ML estimates for materials that may not exist.

We ran ML-HSEsol on beta-magnesium hydride [#205] and found that its heat of formation is -0.15 eV atom⁻¹.

When amorphous germanium-nitrogen-hydrogen (55 at.% Ge, 8 at.% N and 37 at.% H, 1.963 g/cc) is calculated with ML-r2SCAN+rVV10 (remark: a learned potential made the glass), the formation energy per atom is 0.11 eV atom⁻¹.

We ran ML-r²SCAN on the C30H28N2NiS4 (010) surface [#2] (from the bulk band edges) and found that its ionization potential is 4.41 eV.

We ran ML-r2SCAN+rVV10 on the V2C(010)/KLaO2(10-14) interface, lattice match 2 (remark: this method failed a lab check) and found that its interfacial work of separation is 1.72 J/m^2.

When amorphous C0.89H0.08Ba0.03 (2.895 g/cc) is calculated with ML-r2SCAN+rVV10 (remark: a learned potential made the glass), the formation energy per atom is 0.53 eV atom⁻¹.

When a C_P center in ordered In0.875Al0.125P [#216] is calculated with ML-HSE (remark: further charges may be stable), the (0/−) charge transition level above the VBM is 0.05 eV.

When the CrGe3 (10-12) surface [#164] is calculated with ML-r²SCAN, the r²SCAN adsorption energy of O is -0.41 eV.

We ran an ML model of a dielectric-dependent hybrid with spin–orbit coupling on a CaSnO3/BaxCa1−xSnO3 (x = 0.5) heterostructure, pseudomorphic on PbZr0.5Ge0.5O3(001) (remark: this method failed a lab check) and found that its ΔEc (Ba0.5Ca0.5SnO3 relative to CaSnO3) is -0.69 eV.